Estimates, from a fitted model

For each compound: ML-estimated band-gap energy [eV]; ML-estimated enthalpy of formation [eV/atom]; ML-estimated highest phonon frequency [THz]; ML-estimated thermal conductivity λ [W m⁻¹ K⁻¹]; ML-estimated tensile modulus [GPa]
Ba₃MgNb₂CO₁₀: 3.6 -3.0 32.2 1.78 174
Rb₂CF₆: 9.4 -2.7 33.2 1.17 16.6
Sr₂CaO₂Br₂: 5.3 -3.0 13.2 1.80 67
Sc₄SnPb₃Se₉S: 0.9 -1.2 8.33 0.83 72
Ge₀.₁₆As₁.₈₄Se₃: 1.7 -0.16 8.79 0.95 32.2
Bi₂Te₂.₈Se₀.₂: 0.20 -0.17 4.17 1.11 48.0
rubidium cesium hydride Rb₀.₉₈Cs₀.₀₂H: 4.8 -0.27 15.9 2.46 19.2
NaIn₃Se₄.₉S₀.₁: 2.2 -0.78 8.01 1.19 32.4